ML estimates for known or invented materials (not simulated directly).

With ML-r2SCAN, we obtain for β-Ga₂O₃(001) contacted by Mg₂Cu an interface energy of -3.11 J/m².